Estimates for ideal, clean interfaces

Pm-3m HfRu(100) on I4/mmm Ba4Sb2O(001) / estimated r2SCAN+rVV10 (remark: this method failed a lab check: work of separation) / interfacial work of separation: 1.74 J/m^2
cubic PmPo (100) covered by cubic NbO (100) / estimated r2SCAN+rVV10 / interfacial work of separation: 1.91 J/m^2
cubic NaI (110) covered by orthorhombic FeAl6 (100) / estimated r2SCAN+rVV10 (remark: this method failed a lab check: work of separation) / interfacial work of separation: 0.47 J/m^2
P63/mmc RhTe(10-10) on Fm-3m LaSe(100) / estimated r2SCAN+rVV10 / interfacial work of separation: 1.31 J/m^2
rhombohedral NaScO2 (10-14) covered by cubic RbCl (100) / estimated r2SCAN+rVV10 / interfacial work of separation: 0.37 J/m^2
cubic PrMg (100) covered by hexagonal Ru (10-10) / estimated r2SCAN+rVV10 / interfacial work of separation: 3.86 J/m^2
TiAl (101) coating on Y2SiO5 (001) / estimated r2SCAN+rVV10 (remark: this method failed a lab check: a work of adhesion's change between two substrates) / interfacial work of separation: 1.23 J/m^2
tetragonal CuInSe2 (101) covered by rhombohedral SbI3 (01-12) / estimated r2SCAN+rVV10 / interfacial work of separation: 0.33 J/m^2